* CdSe/Hg0.1875Zn0.0625Cd0.3125Mg0.4375S0.75Se0.25 heterostructure, strained to ZnTe (001): ML-HSE06 + spin-orbit coupling (remark: this method failed a lab check) E_v(CdSe) - E_v(Hg0.1875Zn0.0625Cd0.3125Mg0.4375S0.75Se0.25) 0.35 eV
* monoclinic GaSr2GeN [P21/m], interstitial hydrogen, in the growth regime where the defect forms most readily: ML-r2SCAN with HSE06 band edges (remark: further charges may be stable) formation energy with the Fermi level at midgap 0.69 eV
* a-SiO2/(Ag,Tl)O_x/a-HfO2 (Ag:Tl = 75:25 in the interlayer): ML-r²SCAN (remark: a learned potential made the glass; this method failed a lab check; the HfO2 is largely crystalline) ΔV_T -0.967 V
* tetragonal Co3CrY6La6 [P-42m]: ML-r²SCAN ħω_p 1.94 eV
* monoclinic Al5Ag2B5Pb2O18 [P21/c]: ML-r²SCAN compression modulus 72 GPa
* triclinic PdV2TiF16 [P-1]: ML-r2SCAN+U CBM effective mass 19.4 mₑ
* rhombohedral Ru12GdB6 [R-3m]: ML-r²SCAN G-modulus 114 GPa
* Cs3Eu3Se2S4O24 [P-3]: ML-HSE heat of formation -1.81 eV per atom
* monoclinic CuYF5 [C2/c], at T = 300 K: ML-r²SCAN lattice thermal conductivity κ_l in the absence of isotopic disorder 2.64 W/m·K
* Cd2SeS [P-4m2], Lu on Cd's site: ML-HSE (remark: further charges may be stable) (+1/0) charge transition level above the VBM 1.73 eV
* Cu(001) on MgF2(101) (rutile structure): ML-r2SCAN+rVV10 with HSE06 band edges electron Schottky barrier 3.11 eV
* monoclinic Al7YN8 [Cm], zinc substituting for yttrium: ML-DD-RSH-CAM (remark: further charges may be stable) (0/-1) charge transition level above the VBM 1.53 eV
* melt-quenched amorphous Nb0.87B0.13Ox: ML-r2SCAN with HSE06's shift (remark: a learned potential made the glass; this method failed a lab check) estimated Tauc optical gap 4.17 eV
* tetragonal RhPd2AgAl15Ti3 [P4/mmm]: ML-r²SCAN heat of formation -0.51 eV per atom
* ZrAgAl [P-6m2]: ML-r²SCAN ħω_p 3.85 eV
* Zr2Al2Zn [Cmmm], (010) surface: ML-BEEF-vdW, on RPBE's structures BEEF-vdW hydrogen adsorption energy E_ads -0.35 eV
* Ge/Tb2O3 interface: ML-r2SCAN with hybrid band edges (remark: a learned potential made the glass; this method failed a lab check; 4f levels left out) conduction band offset (CBO, Tb2O3 relative to Ge) 2.35 eV
* Sr3Bi10Pt9O39 [P63/mcm], neutral O vacancy, O-rich: ML-r²SCAN formation energy 0.25 eV
* TaWN2 [Imm2]: ML-r²SCAN G-modulus 226 GPa
* La32YbGe7Bi16 [I-4]: ML-r²SCAN compression modulus 48.9 GPa
* Sb(01-12)/1L GeS junction: ML-r2SCAN+rVV10 W_ad (unrelaxed) 0.40 J/m²
* Co(0001)/Sr-terminated SrMoO3(001) (cubic perovskite type) interface: ML-r2SCAN+rVV10 (remark: this method failed a lab check) ideal work of separation 1.45 J/m²
* monoclinic CaBaSiO4(10-1) [P21/m]: ML-r2SCAN+rVV10 surface energy 0.72 J/m²
* orthorhombic PdLaGe [Pnma]: ML-r²SCAN ħω_p 2.92 eV
* tetragonal InGaAs2(001) [zincblende (100)] on a rhombohedral LaCuO2(01-12) substrate: ML-r2SCAN+rVV10 (remark: this method failed a lab check) ideal work of separation 0.83 J/m²
* melt-quenched amorphous Ta0.53Al0.36Si0.11O2.09: ML-r2SCAN+rVV10 (remark: a learned potential made the glass) density 5.78 g/cc
* trigonal AgNiZnHfF14 [P3]: ML-r2SCAN+rVV10 estimated electronic band gap 0.63 eV
* orthorhombic CuCeBaSe2S [Cmcm]: ML-r2SCAN+rVV10 CBM effective mass 0.66 mₑ
* monoclinic Si2O7B2(221) [Cm], from the bulk band edges: ML-HSE ionisation energy 9.66 eV
* Rh [Fm-3m], dilute Co solute: ML-r²SCAN solution enthalpy referenced to the pure solute element 0.16 eV
* amorphous Ta85Hf9Al6 oxide: ML-r2SCAN+rVV10 (remark: a learned potential made the glass) formation energy E_f -3.09 eV per atom
* ScPt3 on AlN(0001): ML-r2SCAN with HSE06 band edges (remark: this method failed a lab check) electron Schottky barrier 3.16 eV